Output of a DFT surrogate for possibly hypothetical materials (not simulated directly).

YH3 (R-3c) (at 300 kelvin) was studied in ML-DFT-r2SCAN, where its k_L (no isotope scattering) equals 16.7 W/m-K.
Sc8CrTeS3O26 (Pca21) (at 300 K) was studied in ML-DFT-r2SCAN, where its k_L (no isotope scattering) equals 2.50 W/m-K.
Within ML-DFT-r2SCAN, Ga4Sb2O9 (Pbam) is found to have a direction-averaged phonon thermal conductivity of the isotopically pure crystal at 300 K from the Boltzmann transport equation with r2SCAN of 4.5 W/m-K.
LaDy2Ga3TeW2O18 (P-1) (at 300 kelvin) was studied in ML-DFT-r2SCAN, where its k_L (no isotope scattering) equals 3.3 W/m-K.
Cs4MgBi2 (Pbca) (at 300 kelvin) was studied in ML-DFT-r2SCAN, where its k_L (no isotope scattering) equals 0.275 W/m-K.
Within ML-r²SCAN+rVV10, Nd2Be3Cd3S9 (Cmmm) is found to have a direction-averaged phonon thermal conductivity of the isotopically pure crystal at 300 K from the Boltzmann transport equation with r2SCAN of 1.55 W/m-K.
Within ML-DFT-r2SCAN, LiPN2 (I-42d) (at 300 kelvin) is found to have a k_L (no isotope scattering) of 47 W/m-K.
Within ML-DFT-r2SCAN, Sm2MgSe3O (P-42m) is found to have a direction-averaged phonon thermal conductivity of the isotopically pure crystal at 300 K from the Boltzmann transport equation with r2SCAN of 3.6 W/m-K.
Within ML-DFT-r2SCAN, Cu2MnSiS4 (Pmn21) (at 300 K) is found to have a k_L (no isotope scattering) of 4.9 W/m-K.
Within ML-DFT-r2SCAN, Tl4Ga2Cu2SeS13 (P-1) is found to have a direction-averaged phonon thermal conductivity of the isotopically pure crystal at 300 K from the Boltzmann transport equation with r2SCAN of 0.35 W/m-K.
Within ML-DFT-r2SCAN, RbPu2Ag3Ge4S8 (P2/m) (at 300 K) is found to have a k_L (no isotope scattering) of 0.58 W/m-K.
Within ML-DFT-r2SCAN, Na3HPo (P6_3/mmc) is found to have a direction-averaged phonon thermal conductivity of the isotopically pure crystal at 300 K from the Boltzmann transport equation with r2SCAN of 1.07 W/m-K.
PNb3Y4O16 (P-4m2) (temperature: 300) was studied in ML-DFT-r2SCAN, where its direction-averaged phonon thermal conductivity of the isotopically pure crystal at 300 K from the Boltzmann transport equation with r2SCAN equals 3.5 W/m-K.
Within ML-r²SCAN+rVV10, Ca3SrTe4 (Cmmm) (at 300 K) is found to have a k_L (no isotope scattering) of 7.7 W/m-K.
Within ML-DFT-r2SCAN, GeCuSiTe3 (Pc) is found to have a direction-averaged phonon thermal conductivity of the isotopically pure crystal at 300 K from the Boltzmann transport equation with r2SCAN of 1.65 W/m-K.
Within ML-DFT-r2SCAN, KHoBeF6 (P2_1/m) (at 300 kelvin) is found to have a k_L (no isotope scattering) of 1.57 W/m-K.